Learned estimates of DFT results (not first-principles results).

Ag2SnTe2Se (space group Cmc21) | ML-r2SCAN | average sound speed v$_{avg}$: 1.6 km/s
Cu$_2$GeSeS$_2$ (space group #44) | ML-r2SCAN | average sound speed v$_{avg}$: 2.9 km/s
Mg$_2$Pd$_3$Sb (space group #166) | ML-r2SCAN | average sound speed v$_{avg}$: 2.6 km/s
Sr$_4$GaBi$_4$ (space group #137) | ML-r2SCAN+rVV10 | average sound speed v$_{avg}$: 1.7 km/s
CrCoIr$_2$ (space group #2) | ML-r2SCAN | average sound speed v$_{avg}$: 3.3 km/s
Y$_2$NiPtGa$_4$ (space group #38) | ML-r2SCAN | average sound speed v$_{avg}$: 3.0 km/s
Ti2MoAl (space group P4/mmm) | ML-r2SCAN | average sound speed v$_{avg}$: 3.8 km/s
La$_4$Cu$_2$F (space group #139) | ML-r2SCAN | average sound speed v$_{avg}$: 1.9 km/s
Mg$_8$Zn$_3$Ga$_3$Ag$_4$ (space group #6) | ML-r2SCAN | average sound speed v$_{avg}$: 2.5 km/s
Er2Mn (space group Pnma) | ML-r2SCAN | average sound speed v$_{avg}$: 2.0 km/s
GeOsN (space group Pnma) | ML-r2SCAN | average sound speed v$_{avg}$: 3.7 km/s
Y$_2$Ag$_3$ (space group #64) | ML-r2SCAN | average sound speed v$_{avg}$: 1.9 km/s
ordered Sb$_2$Se$_{2.25}$S$_{0.75}$ (space group #2) | ML-r2SCAN+rVV10 | average sound speed v$_{avg}$: 1.8 km/s
Y$_5$SSe$_5$ (space group #12) | ML-r2SCAN+rVV10 | average sound speed v$_{avg}$: 3.2 km/s
Sr$_3$La$_2$Fe$_2$Ti$_3$O$_{15}$ (space group #65) | ML-r2SCAN+U | average sound speed v$_{avg}$: 4.8 km/s
Gd$_3$Y$_3$Co$_2$Cu$_2$ (space group #12) | ML-r2SCAN | average sound speed v$_{avg}$: 1.9 km/s
Fe$_2$Cr$_3$Rh$_3$ (space group #62) | ML-r2SCAN | average sound speed v$_{avg}$: 3.4 km/s
Sc5Nb3N8 (space group R-3m) | ML-r2SCAN | average sound speed v$_{avg}$: 6.0 km/s
LaAlMoO6 (space group P312) | ML-r2SCAN | average sound speed v$_{avg}$: 3.6 km/s
Na$_2$TiO$_3$ (space group #9) | ML-r2SCAN | average sound speed v$_{avg}$: 3.5 km/s
NbFeCuIn (space group F-43m) | ML-r2SCAN | average sound speed v$_{avg}$: 2.9 km/s
Cr5Tl2C3 (space group R-3m) | ML-r2SCAN | average sound speed v$_{avg}$: 3.1 km/s
Ti$_6$CoAc$_2$ (space group #189) | ML-r2SCAN | average sound speed v$_{avg}$: 2.3 km/s
Y6RuSe5 (space group C2/m) | ML-r2SCAN | average sound speed v$_{avg}$: 3.0 km/s